{"formula": "Zr8Al2IrPd", "sg": "I422", "xc": "ML-r2SCAN meta-GGA", "ε_2^inter(1 eV)": 50.2}
{"formula": "tetragonal Pt5In2Sn5", "sg": "#107", "xc": "ML-r2SCAN meta-GGA", "ε_2^inter(1 eV)": 38.6}
{"formula": "YMn2Nb2Ga2Ge4", "sg": "I4/m", "xc": "ML-r2SCAN meta-GGA", "ε_2^inter(1 eV)": 31.0}
{"formula": "rhombohedral SrCa3Al4In3Ga2Au13", "sg": "#166", "xc": "ML-r2SCAN meta-GGA", "ε_2^inter(1 eV)": 45.8}
{"formula": "monoclinic Sc4NiGa", "sg": "#11", "xc": "ML-r2SCAN meta-GGA", "ε_2^inter(1 eV)": 32.4}
{"formula": "Nb4Ga3Fe21Sn24", "sg": "P6/mmm", "xc": "ML-r2SCAN meta-GGA", "ε_2^inter(1 eV)": 38.0}
{"formula": "tetragonal Nb5GaP2", "sg": "#140", "xc": "ML-r2SCAN meta-GGA", "ε_2^inter(1 eV)": 40.1}
{"formula": "orthorhombic RhIr5Zn6", "sg": "#65", "xc": "ML-r2SCAN meta-GGA", "ε_2^inter(1 eV)": 9.4}